These calculated values have been blurred a little, so none is exact

## wurtzite GaN, Ge on Ga's site next to a vacancy of N
approximate HSE06 results
energy gain upon Ge_Ga(+1) + v_N(-1) → Ge_Ga–v_N(0): 0.87 eV

## zinc-blende GaAs, single Sn atom replacing Ga and As at a site normally held by Ga side by side
approximate HSE06 results
binding energy (Fermi level at the valence band's top): -0.23 eV

## monoclinic HfO2, nearest-neighbor pair of the O vacancy and a Si_Hf substitution
approximate HSE06 results
complex binding energy, Si_Hf(0) + v_O(0) → Si_Hf–v_O(0): 1.1 eV

## sapphire (Al2O3), substitutional C on the Al sublattice paired with substitutional Y on the Al sublattice
approximate HSE06 results
remark: C_Al–Y_Al(-4) has rearranged away from the named sites; the host may rearrange around C_Al–Y_Al(-4); the host may rearrange around C_Al(-3)
association energy for C_Al(-3) + Y_Al(0) + e⁻ → C_Al–Y_Al(-4): 2.32 eV

## sinoite (Si2N2O), P on the Si site paired with P replacing a Si atom
approximate HSE06 results
binding energy of the 0 complex: 1.93 eV

## hexagonal La2O3, N substituting for O next to N in place of one O atom
approximate HSE06 results
remark: the host may rearrange around N_O(+2); a level of N_O–N_O may be missing
association energy for N_O(0) + N_O(+2) → N_O–N_O(+2): 3.41 eV

## diamond cubic Si in Fd-3m, Cl at an interstitial site immediately neighbouring a single As atom replacing Si
approximate HSE06 results
binding energy associated with As_Si(+1) + Cl_i(0) + e⁻ → As_Si–Cl_i(0): 0.84 eV

## crystalline InGaZnO4, with Ga and Zn ordered in rows, F on O's site next to Li on Zn's site
approximate HSE06 results
binding energy in the neutral charge state: 2.93 eV